# Learned estimates of DFT results

ML-r2SCAN meta-GGA run on RhGa/c-BN(110) contact finished: interface energy per unit area = 3.8 J/m²
ML-r2SCAN meta-GGA run on ScRh3/Ge(110) contact finished: interface energy per unit area = -0.5 J/m²